Estimates from a network trained on simulations for known or invented materials (not calculations).

## K4ZnSnBi2Te2 in Pccm, temperature: 300
ML-r²SCAN results
directionally averaged lattice thermal conductivity κ_l at room temperature for a monoisotopic composition (Peierls–Boltzmann equation, r2SCAN): 0.80 W/m·K

## KGdHfO4 in Pbcm, at 300 K
ML-r²SCAN results
lattice thermal conductivity κ_l in the absence of isotopic disorder: 4.3 W/m·K

## InxAl1−xAs (x = 0.125)/AlAs1−xPx (x = 0.125) interface on GaAs(110)
ML-HSE06 + spin-orbit coupling results
remark: this method failed a lab check
barrier height for electrons going from the first layer to the second layer: -0.05 eV

## Cd0.0625Mg0.9375Se/In0.8125Al0.1875As on Cd0.0625Mg0.9375Se(110)
ML-HSE06 + spin-orbit coupling results
remark: this method failed a lab check
barrier height for electrons going from the first layer to the second layer: -0.83 eV

## ordered PbSe0.5S0.5 in R-3m
ML-r2SCAN+rVV10 results
electron band mass: 0.159 m_e

## crystalline Ta3HfC4 on a ZrO2 substrate
ML-r²SCAN results
remark: a learned potential made the glass
work of adhesion W_ad for rigid separation: 2.16 J/m^2

## Sb2Te(0001)/HfMo2(100) interface
ML-r2SCAN+rVV10 results
remark: this method failed a lab check
work of separation per unit area: 2.99 J/m^2

## Ca4P2O(001) covered by PdGa(111)
ML-r2SCAN+rVV10 with HSE06 band edges results
remark: this method failed a lab check
n-type Schottky barrier height: 0.85 eV

## Rh3Se8 on 3C-SiC(110)
ML-r2SCAN with HSE06 band edges results
remark: this method failed a lab check
n-type Schottky barrier height: 0.31 eV

## Hf0.9Zr0.1O1.71N0.19/GaN interface
ML-r2SCAN with hybrid band edges results
remark: a learned potential made the glass; this method failed a lab check
conduction-edge offset (insulator relative to the semiconductor): 1.52 eV

## K12Ti11WS30 in P1, (01-1) surface, from the bulk band edges
ML-r²SCAN results
ionization energy: 4.28 eV

## Ba2MnS4Sn in P2/m, (111) slab, from the bulk band edges
ML-HSE06 results
ionization energy: 3.90 eV

## HgxZn1−xSe (x = 0.625)/Hg0.0625Zn0.9375Se0.125Te0.875 interface on AlAs(001)
ML-HSE06 + spin-orbit coupling results
remark: this method failed a lab check
barrier height for electrons going from the first layer to the second layer: 1.53 eV

## Zr2Ga on Si(001)
ML-r2SCAN with HSE06 band edges results
remark: this method failed a lab check
n-type Schottky barrier height: 0.24 eV

## monolayer WSSe (Se side down) on TaN(110)
ML-r2SCAN+rVV10 with HSE06 band edges results
remark: this method failed a lab check
n-type Schottky barrier height: 0.63 eV

## Mg2Hf3Zr2O12 in P-1
ML-HSE06 results
estimated bandgap: 5.88 eV